Neural-network predictions for known or invented materials (not simulated directly).

crystal  space group  system  theory  remark  result
Al₂Zn₆CrGaO₁₂  P1̄  -  ML-r2SCAN  -  isotropic average of the lattice thermal conductivity tensor at 300 K without isotopic disorder (phonon Boltzmann equation, r2SCAN meta-GGA) 21.6 W/(m·K)
Zn₂Se₃  R3̄m  -  ML-r2SCAN  -  formation energy -0.39 eV atom⁻¹
P-doped Al at 450 K  -  -  ML-r2SCAN  -  free energy of solute segregation to grain boundaries -0.61 eV
amorphous Fe50Si25P14Ta11  -  -  ML-r2SCAN  a learned potential made the glass  ρ 7.89 g cm⁻³
HfSnGeS₄  Pnma  vacancy on the germanium sublattice (VGe)  ML-r²SCAN+rVV10 with HSE06 band edges  further charges may be stable  acceptor ionization energy (0/-1) 0.06 eV
Rb₂La₂CeO₆  C2/m  -  ML-r²SCAN+rVV10  -  G 29.0 GPa
Al0.9375Ga0.0625As0.875Sb0.125/Si on Si0.75Ge0.25(001)  -  -  ML-HSE06 with spin–orbit coupling  this method failed a lab check  conduction-band offset (second layer minus the first layer) -0.28 eV
KSr2V4CoRhO16  P3m1  -  ML-r²SCAN+U  -  B0 81 GPa
ordered CdTe₀.₂₅Se₀.₇₅  P4̄m2  -  ML-r2SCAN  -  high-frequency dielectric constant ε∞ (r2SCAN) 6.81
NiB(010) contact to SiC(110) [F4̄3m]  -  -  ML-r²SCAN+rVV10 with HSE06 band edges  this method failed a lab check  Schottky barrier to the conduction band 0.71 eV
K₃VO₃S  P2₁/m  fluorine at the sulfur position (F(S))  ML-HSE06  further charges may be stable  (+1/0) thermodynamic transition level above the valence band edge 2.91 eV
Sc2W3Zn4  Pnma  -  ML-r2SCAN  -  G 70 GPa
Sr₃ZrO₅  I4/mcm  -  ML-HSE06  -  high-frequency dielectric constant 3.42
B₂TeSe₂  I4₁md  -  ML-r²SCAN+rVV10  -  isotropic average of the lattice thermal conductivity tensor at 300 K without isotopic disorder (phonon Boltzmann equation, r2SCAN meta-GGA) 13.6 W/(m·K)
a-Ge₁₇S₃₆Te₄₇  -  -  ML-r²SCAN+rVV10  a learned potential made the glass  Young's modulus (Y) 17.5 GPa
Ta₃Au/InAlP₂(110) stack  -  -  ML-r2SCAN  -  interface energy 0.68 J/m²
amorphous Hf61Si19Mg11Ti9 oxide  -  -  ML-r²SCAN+rVV10  a learned potential made the glass  ρ 7.10 g cm⁻³
Li2ScClO6  R3  Sm on Sc's site  ML-HSE06  further charges may be stable; 4f levels left out  (+1/0) thermodynamic transition level above the valence band edge 0.88 eV
AgCuGa2O4  P-6m2  Ag vacancy, in the growth that favours it most  ML-r²SCAN with HSE06 band edges  further charges may be stable  energy of defect formation with the Fermi level at the gap centre 0.43 eV
Ba₂SrO₂Cl₂  C2/m  -  ML-r²SCAN+rVV10  -  formation energy -2.97 eV atom⁻¹
magnesium (Mg)  P6₃/mmc  isolated Sb solute atom  ML-r2SCAN  -  solution energy relative to the elemental solute -0.43 eV
MgI₂O₆ bilayer  -  -  ML-r²SCAN+rVV10  this method failed a lab check  W_sep 0.714 J/m²
Al₄VInO₉  R3  -  ML-r²SCAN0  -  high-frequency dielectric constant 3.38
LiCo₂Ni₅  Fmm2  -  ML-r2SCAN  -  ħω_p 5.67 eV